Calculated results with some random noise added

Formula; Symmetry; Case; Method; Remark; Result
HfO2; Pca21; complex of a H_i interstitial and an extra, interstitial O atom; approximate HSE06; -; fixed-charge binding energy for H_i(-1) + O_i(-2) → H_i–O_i(-3) 0.7 eV
rhombohedral LaAlO3; R-3c; complex of Mg on the Al site and a H_i interstitial; approximate HSE06; -; neutral binding energy 5.24 eV
C; Fd-3m; complex of Si substituting for C and Si at a C site; approximate HSE06; -; thermodynamic 0/-2 level above the valence band 5.73 eV
alpha-Al2O3; -; Fe_Al substitution; approximate HSE06; -; ε(0/-1) − E_V 4.08 eV
WS2; P63/mmc; Mn in interstitial configuration carrying total charge 0, bulk 2H, unpaired electrons: 3; approximate HSE06; In r2SCAN, at the highest saddle, 1.0 electrons are in levels that lie above the host's conduction edge or under 0.15 eV below it, so they may be the host's, and the defect may not hold this charge there; migration barrier (within the (0 0 1) plane) 0.33 eV
beta-Si3N4; -; complex of a single C atom replacing N and interstitial O at nearest-neighbour separation; approximate HSE06; -; 0/-1 ionization level above the VBM 1.15 eV
4H-SiC; -; B at a Si site paired with a missing C atom; approximate HSE06; -; binding energy of the +1 complex 2.29 eV
zircon (ZrSiO4); -; vacant Si site immediately neighbouring a vacant O site; approximate HSE06; "v_O–v_Si can rearrange into a lower defect; v_Si can rearrange into a lower defect"; complex binding energy with E_F at the host's own trapped electron's level -0.76 eV
β-Ga2O3; C2/m; Be_Ga-V_Ga pair; approximate HSE06; Be_Ga–v_Ga can rearrange into a lower defect; transition level above valence band (-2/-3) 2.59 eV
zinc-blende BAs; -; arsenic vacancy paired with a H_i interstitial; approximate HSE06; "v_As–H_i(0) can rearrange into a lower defect; v_As–H_i can rearrange into a lower defect; v_As(0) can rearrange into a lower defect"; binding energy with pair and constituents neutral 4.14 eV
wurtzite GaN; -; single Be atom replacing Ga and the Li-on-Ga substitution side by side; approximate HSE06; the host may rearrange around Be_Ga–Li_Ga(0); binding energy of the 0 complex 1.67 eV
quartz (SiO2); P3221; Ge_Si-O_i pair; approximate HSE06; -; binding energy of the complex formed via Ge_Si(0) + O_i(-1) → Ge_Si–O_i(-1) 0.49 eV